## InZr2N2 (space group P4/nmm), (001) surface
ML-r2SCAN meta-GGA results
specific surface energy: 0.45 J/m²

## Ge0.54Al0.21Mg0.19Ti0.06O0.906N0.532 glass
an ML model of a learned potential results
volumetric mass density: 3.66 g/cm^3

## ThOTe(001) [P4/nmm] deposited on CuGaS2(101) [I-42d]
ML-r2SCAN+rVV10 with HSE06 band edges results
hole barrier from ThOTe into CuGaS2: 0.21 eV

## (SiO2)0.725(MgO)0.238(Al2O3)0.036 glass
ML-r2SCAN+rVV10 results
remark: a learned potential made the glass
Young's modulus E: 78 GPa